* A-type sesquioxide-structured La₂O₃(0001)/Mo(110) interface: ML-r2SCAN+rVV10 (remark: this method failed a lab check) work of separation 1.6 J/m²